K2SrP4O12 (I-4), H_i, growth conditions most conducive to defect formation by ML-r2SCAN with HSE06 band edges (remark: further charges may be stable) → defect formation energy at the valence band maximum (q = +1) -2.49 eV
bismuth tin oxide (Bi12SnO20) (I23), Sc_Bi, growth conditions most conducive to defect formation by ML-r2SCAN with HSE06 band edges (remark: further charges may be stable) → defect formation energy at the valence band maximum (q = +1) 0.46 eV
VO(PO4) (P4/n), Co on V's site, in the growth that favours it most by ML-r2SCAN+rVV10 with HSE06 band edges (remark: further charges may be stable) → defect formation energy at the valence band maximum (q = +1) 2.25 eV
LiCuCdSnS4 (I-4), H_i, growth conditions most conducive to defect formation by ML-r2SCAN+rVV10 with HSE06 band edges (remark: further charges may be stable) → defect formation energy at the valence band maximum (q = +1) 0.44 eV
ZnAs2O4 (P21/c), Tm on Zn's site, in the growth that favours it most by ML-r2SCAN+rVV10 with HSE06 band edges (remark: further charges may be stable) → defect formation energy at the valence band maximum (q = +1) -0.94 eV
magnesium zinc telluride (MgZnTe2) (R3m), Zn_Te, growth conditions most conducive to defect formation by ML-r2SCAN+rVV10 with HSE06 band edges (remark: further charges may be stable) → defect formation energy at the valence band maximum (q = +1) 1.67 eV
calcium zinc oxide (CaZn3O4) (Cm), Er_Zn, growth conditions most conducive to defect formation by ML-r2SCAN with HSE06 band edges (remark: further charges may be stable) → defect formation energy at the valence band maximum (q = +1) -2.05 eV
CdV2O6 (C2/m), Cd on V's site, in the growth that favours it most by ML-r2SCAN with HSE06 band edges (remark: further charges may be stable) → defect formation energy at the valence band maximum (q = +1) 4.23 eV
Sr6TiO8 (Fm-3m), interstitial O, in the growth that favours it most by ML-r2SCAN with HSE06 band edges (remark: further charges may be stable) → defect formation energy at the valence band maximum (q = +1) 0.27 eV
Be2Ge2As3P (C2), C_As, growth conditions most conducive to defect formation by ML-r2SCAN with HSE06 band edges (remark: further charges may be stable) → defect formation energy at the valence band maximum (q = +1) 3.44 eV
zinc carbide (Zn2C3) (C2/m), Si_C, growth conditions most conducive to defect formation by ML-r2SCAN with HSE06 band edges (remark: further charges may be stable) → defect formation energy at the valence band maximum (q = +1) 2.32 eV
Na5Pr4Si4O16F (I-4), N on Si's site, in the growth that favours it most by ML-r2SCAN with HSE06 band edges (remark: further charges may be stable) → defect formation energy at the valence band maximum (q = +1) 2.13 eV
rubidium dysprosium sulfide (RbDyS2) (R-3m), F_S, growth conditions most conducive to defect formation by ML-r2SCAN+rVV10 with HSE06 band edges (remark: further charges may be stable) → defect formation energy at the valence band maximum (q = +1) -1.84 eV
lithium yttrium antimonide (Li6YSb3) (R-3m), Y_Sb, growth conditions most conducive to defect formation by ML-r2SCAN+rVV10 with HSE06 band edges (remark: further charges may be stable) → defect formation energy at the valence band maximum (q = +1) 2.24 eV
Mg2SnO4 (Imma), interstitial O, in the growth that favours it most by ML-r2SCAN with HSE06 band edges (remark: further charges may be stable) → defect formation energy at the valence band maximum (q = +1) 1.65 eV
In2GeS4 (Pnma), Al_Ge, growth conditions most conducive to defect formation by ML-r2SCAN with HSE06 band edges (remark: further charges may be stable) → defect formation energy at the valence band maximum (q = +1) 0.25 eV